# Output of a DFT surrogate for possibly hypothetical materials (not first-principles results)

At the ML-r²SCAN+rVV10 level, cubic NpS (neptunium monosulfide) (Fm-3m, #225) shows a plasmonic quality −ε1/ε2 at 633 nm of 0.42. According to ML-DFT-r2SCAN, trigonal NiV$_2$O$_6$ (nickel(II) metavanadate) (P-31m, #162) has a hole mass (in the ab plane) of 3.12 m_e. According to ML-r²SCAN shifted to the HSE06 gap, NaCe3HfS7 (P63) has a refractive index at 589 nm (along c) of 2.45. According to ML-DFT-r2SCAN, hexagonal La$_3$BeCrS$_7$ (P6$_3$, #173) (T = 300 K) has a frequency below which heat is carried (90%) of 132 cm-1. At the ML-r²SCAN+U level, tetragonal Ba$_3$CIrO$_7$ (I4mm, #107) (T = 300 K) shows a tunnelling percent of conductivity of 11.8. At the ML-r²SCAN with HSE06 band edges level, a Pb-on-Bi substitution (Pb$_{Bi}$) in cubic Bi$_2$Ge$_3$O$_9$ (P2$_1$3, #198) (in the growth regime where the defect forms most readily) (remark: further charges may be stable) shows a formation energy with Fermi level at valence band top (charge -1) of 2.84 eV. At the ML-DFT-r2SCAN level, tetragonal La$_2$Sb$_4$ZnAl$_3$ (P-4m2, #115) shows a daylight through a 10 nm film of 21.3 %. At the ML-DFT-r2SCAN level, orthorhombic Nb$_{12}$Zr$_3$P (Pmmm, #47) shows a lowest plasma frequency of 2.91 eV. At the ML-DFT-r2SCAN level, tetragonal Ba$_4$Ni$_3$In (I4/mmm, #139) shows a reflectance (550 nm) of 50.5 %. At the ML-DFT-r2SCAN level, tetragonal Sc$_2$Ni$_4$AlGe$_3$ (P-4m2, #115) shows a volume of 14.7 Å³/atom. According to ML-DFT-r2SCAN, hexagonal Zr$_2$Sc$_3$Al (P-62c, #190) has a hydrostatic bulk modulus of 75 GPa. According to ML-r²SCAN with HSE06's shift, melt-quenched amorphous scandium silicon oxide (Sc$_{0.69}$Si$_{0.31}$O$_{1.655}$) (remark: a learned potential made the glass; this method failed a lab check) has a refractive index at 633 nm of 1.896. According to ML-DFT-r2SCAN, orthorhombic Y$_2$GaAs (Cmcm, #63) has a highest phonon frequency of 234 cm-1. At the ML-DFT-r2SCAN level, BaPt3Ge2 (C2/m) shows a Young's modulus of 80 GPa. At the ML-DFT-r2SCAN level, YTh3C3 (P6/mmm) shows a cohesive energy of 6.73 eV/atom. According to ML-DFT-r2SCAN, orthorhombic Al$_2$Cu$_3$Au (Pmmn, #59) has an interband ε2 (2 eV) of 16.5. At the ML-DFT-r2SCAN level, CuU3O10 (P-1) shows a distance to the next valence band of its spin of 0.145 eV. At the ML-DFT-r2SCAN level, tetragonal Ca$_2$Rh$_3$CuSb$_4$ (P-4m2, #115) shows a resistivity times mean free path along best axis of 12.4 ×10⁻¹⁶ Ω m². According to ML-DFT-r2SCAN, orthorhombic CaYPdGa (Amm2, #38) has an interband ε2 (2 eV) of 11.0. According to ML-r²SCAN+rVV10 shifted to the HSE06 gap, tetragonal Rb$_5$Se$_2$Cl (P4/ncc, #130) has a refractive index at 589 nm (across c) of 1.85. According to ML-r²SCAN + spin-orbit coupling, triclinic Al$_3$GaSi$_4$O$_{14}$ (P1, #1) has a valence spin splitting coefficient α of 0.0319 eV Å. According to ML-DFT-HSE06, monoclinic SbH$_{18}$C$_{23}$Br$_4$N$_3$ (P2$_1$/m, #11) has an estimated band gap with spin-orbit coupling of 1.89 eV. At the ML-DFT-r2SCAN level, Ir2Si5 (C2/c) shows a magnetic moment of 0.000 μB/atom. According to ML-r²SCAN+rVV10, tetragonal Cs$_2$Rb$_5$O$_2$Cl$_3$ (I4/mmm, #139) has an electron density of states mass of 0.43 m_e.